Among its properties, Mg2AsI has an ML-estimated direct band gap of 2.29 electron volts.
Among its properties, Re2PdO9 has an ML-estimated direct band gap of 2.65 electron volts.
Among its properties, Co8C20O19 has an ML-estimated direct band gap of 3.42 electron volts.